{"compound": "Fe2CdF6", "space_group": "P42/mnm", "method": "ML-r2SCAN+U", "K_0 [GPa]": 101}
{"compound": "melt-quenched amorphous As36Se32Te17S15", "method": "ML-DFT (r2SCAN)", "remark": "a learned potential made the glass", "static dielectric constant": 13.6}
{"compound": "SrSnO3–Pb0.5Ba0.5TiO3 heterointerface, strained to LaGa0.5Y0.5O3 (001)", "method": "an ML model of a dielectric-dependent hybrid + spin-orbit coupling", "remark": "this method failed a lab check", "valence-band offset (SrSnO3 minus Ba0.5Pb0.5TiO3) [eV]": -1.49}
{"compound": "In0.8125Al0.1875As0.625P0.375–In0.125Al0.375Ga0.5As0.1875Sb0.8125 heterointerface, strained to In0.25Al0.75As (001)", "method": "ML-HSE06 + spin-orbit coupling", "remark": "this method failed a lab check", "valence-band offset (In0.8125Al0.1875As0.625P0.375 minus In0.125Al0.375Ga0.5As0.1875Sb0.8125) [eV]": -0.87}
{"compound": "CaBiO2At", "space_group": "I-4", "method": "ML-hybrid DFT (HSE06)", "estimated E_gap [eV]": 3.03}
{"compound": "BiTl4Sb3As4O18", "space_group": "P1", "method": "ML-DFT (r2SCAN)", "estimated E_gap [eV]": 3.29}
{"compound": "amorphous In64Sn29Te7 oxide", "method": "ML-r2SCAN+rVV10", "remark": "a learned potential made the glass", "per-atom formation energy [eV atom⁻¹]": -1.77}
{"compound": "BaMnU2O8", "space_group": "R-3", "method": "ML-r2SCAN+U", "estimated E_gap [eV]": 1.59}
{"compound": "ZnSrAs2", "space_group": "I4/mmm", "system": "(001) slab", "method": "ML-DFT (r2SCAN)", "surface energy per unit area [J/m^2]": 0.81}
{"compound": "Ag2RbCs3Sb2", "space_group": "Pm", "method": "ML-r2SCAN+rVV10", "valence-band hole effective mass [m0]": 2.83}
{"compound": "MoRh on a-HfO2", "method": "ML-DFT (r2SCAN)", "remark": "a learned potential made the glass", "unrelaxed work of separation [J/m^2]": 2.41}
{"compound": "melt-quenched amorphous Al2O3-SiO2-ZrO2-SrO (26.6 mol% Al2O3, 22.8 mol% ZrO2 and 15.2 mol% SrO, balance SiO2)", "method": "ML-r2SCAN with HSE06's shift", "remark": "a learned potential made the glass; this method failed a lab check", "estimated Tauc-plot optical bandgap [eV]": 5.76}